About these data: all values are estimated by a machine-learned model of the named method and are neither calculated nor measured. Some random noise has been added.

The relaxed work of adhesion for the Mg(0001)-on-Hf-ended SrHfO3(101) (orthorhombic perovskite structure) interface carrying Cr at an areal density of 9.8 nm^-2 (remark: this method failed a lab check: a work of adhesion's change between two substrates), according to ML-estimated r2SCAN+rVV10, is 1.5 J/m2.
As for the Pt(001)/rutile-type IrO2(110) junction incorporating Cl at 0.62 monolayer coverage (remark: this method has passed no lab check, and failed one on pairs that react), the interfacial work of separation (both surfaces relaxed, impurity retained by the one that binds it more strongly) with ML-estimated r2SCAN+rVV10 comes out at 0.99 J/m2.
For Ga(010) on WSi-ended W5Si3(110) (W5Si3 structure) with Cl at an areal density of 11.0 nm^-2 between them (remark: not checked against measurements), the relaxed work of separation (cost per unit area of detaching the film, with the impurity on the more favourable face) at the ML-estimated r2SCAN level of theory is about 0.6 J/m².
Estimated impurity-modified work of separation for an overlayer of Ag(001) on rutile-type SnO2(101) with S impurities at 3.7e14 cm⁻² at the buried interface (remark: not checked against measurements) (ML-estimated r2SCAN): 0.6 J/m2.
Estimated interfacial work of separation (both surfaces relaxed, impurity retained by the one that binds it more strongly) for LiAlO2(100) (γ-LiAlO2 structure) coated with NiAl(110), with 1.0e15 Si atoms per square centimetre at the boundary (remark: not checked against measurements) (ML-estimated r2SCAN): about 0.3 J/m2.
The short answer is that the ML-estimated r2SCAN+rVV10 work of adhesion (energy per area to part the interface into relaxed surfaces, leaving the impurity where the energy is lower) for the interface between Pd(111) and IrO2(110) (rutile structure) containing Cl at 2/3 monolayer coverage (remark: this method has passed no lab check, and failed one on pairs that react) is 1.4 J/m².
What does ML-estimated r2SCAN+rVV10 give for the relaxed work of separation (impurity left on the energetically preferred surface) of Sn(100) on baddeleyite-type HfO2(001) with an amount of Zr equivalent to 0.83 ML between them (remark: this method failed a lab check: a work of adhesion's change between two substrates)? about 2.4 J/m2.
For reference, the ML-estimated r2SCAN+rVV10 relaxed work of separation (cost per unit area of detaching the film, with the impurity on the more favourable face) for a film of Au(001) on NiSi(011) (MnP structure) with 8.1e14 Cl atoms per square centimetre at the interface (remark: this method has passed no lab check, and failed one on pairs that react) is 0.3 J/m2.
Modelling an interface holding 5.9e14 atoms/cm² of P between RuAl(110) and Re-ended ReB2(0001) (rhenium diboride structure) (remark: not checked against measurements) with ML-estimated r2SCAN, one finds that the work of separation is 2.6 J/m2.
Applied to Mo(110)/TaN-ended ε-Fe2N-type Ta2N(11-21) with N impurities at 7.8e14 cm⁻² between film and substrate (remark: not checked against measurements), ML-estimated r2SCAN gives the relaxed interfacial work of separation as 3.5 J/m2.
The ML-estimated r2SCAN+rVV10 number for the work of separation (relaxed separated slabs minus the joined interface, per unit area, with the impurity on its preferred side) of the NiAl(110)/NiSi(111) (MnP structure) stack with an amount of O equivalent to 1/4 ML between the layers (remark: this method has passed no lab check, and failed one on pairs that react) is about 2.4 J/m2.
The ML-estimated r2SCAN relaxed work of separation for the interface between Ir(111) and RuB2(110) (ruthenium diboride structure) containing N at 9.1 atoms per nm² (remark: not checked against measurements) is about 1.1 J/m2.
As for the Pd(111)/Ti-ended aluminium diboride-type TiB2(0001) junction incorporating 0.44 ML of S (remark: not checked against measurements), the relaxed work of separation (impurity left on the energetically preferred surface) with ML-estimated r2SCAN comes out at 1.1 J/m².
Turning to TiN(001) bonded to NiGe(210) (MnP structure) with H at a dose of 1.1e15 cm^-2 in between (remark: this method has passed no lab check, and failed one on pairs that react), the ML-estimated r2SCAN+rVV10 relaxed work of separation (impurity left on the energetically preferred surface) amounts to 0.9 J/m2.
For the film-substrate work of separation (including relaxation, with the impurity remaining on the surface where it is more stable) of W(110) on MgO(110) (rock salt structure) with 1.3e15 atoms/cm² of F between them (remark: not checked against measurements), ML-estimated r2SCAN yields 1.2 J/m².
Going by ML-estimated r2SCAN+rVV10, the relaxed interfacial work of separation for Au(111) bonded to C40-type NbSi2(11-21) with a sheet density of 9.5e14 H atoms per cm² in between (remark: this method has passed no lab check, and failed one on pairs that react) should be about 1.8 J/m2.
